Estimates, from a fitted model

Columns: ML-estimated lattice constant c [ångströms]; ML-estimated formation enthalpy [eV/atom]
hexagonal LuMn6Ga1.27Ge4.73 (No. 191): 7.7, -0.31
tetragonal PrIn5Ir (No. 123): 7.3, -0.48
P63mc Li3Ca3InP4: 7.2, -1.01
R-3c NaSn2Sb3O12: 12.7, -1.79
tetragonal Pt2SnNi2 (No. 136): 5.9, -0.34
P63/mmc CeTi3: 6.7, -0.02
P63/mcm Hf5Si0.265Ga0.265Sn3: 6.0, -0.58
I4/mmm Gd2In4CoGe2: 13.9, -0.54